Compound & Symmetry & Functional & Electron effective mass [m_0] \\
\hline
Sc$_4$Be$_8$Al$_4$Te$_{15}$S$_5$ & Cmm2, #35 & ML-r²SCAN & 1.00 \\